Learned estimates of DFT results for known or invented materials

Crystal, Theory, Remark, Formation energy [eV/atom]
amorphous La0.52Ti0.48Ox, ML-r2SCAN+rVV10, a learned potential made the glass, -3.62